Estimates for ideal, clean interfaces

{"formula": "cubic CoAl (110) on top of orthorhombic BaPd (010)", "xc": "ML-estimated r2SCAN+rVV10", "work of interfacial separation [J m-2]": 1.51}
{"formula": "Im-3m Nb(110) on Pm-3m VRh3(111)", "xc": "ML-estimated r2SCAN+rVV10", "work of interfacial separation [J m-2]": 5.01}
{"formula": "monoclinic Ga2Se3 (010) on top of rhombohedral RbPrSe2 (10-14)", "xc": "ML-estimated r2SCAN+rVV10", "work of interfacial separation [J m-2]": 0.56}
{"formula": "Fm-3m TbN(100) on I4/mmm Na2HgO2(110)", "xc": "ML-estimated r2SCAN+rVV10", "work of interfacial separation [J m-2]": 1.18}